These calculated values have been blurred a little, so none is exact

* 3C-SiC, carbon on the silicon site next to carbon at a silicon site: approximate HSE06 +2/+1 charge-state transition energy above the VBM 0.54 eV